Neural-network predictions (not calculations)

With ML-r2SCAN+rVV10, we obtain for SnS<sub>2</sub>(0001) grown on BaMg<sub>2</sub>Bi<sub>2</sub>(0001) (remark: this method failed a lab check) a work of separation of 0.5 J m-2. Calculations on hexagonal BN(0001) grown on Ca<sub>4</sub>Al<sub>6</sub>O<sub>13</sub>(100) with ML-r2SCAN+rVV10 (remark: this method failed a lab check) yield a work of separation of 0.4 J m-2.